ML-r2SCAN gives the (130) surface of V3CO2 (space group Immm) an electron work function of 3.29 eV.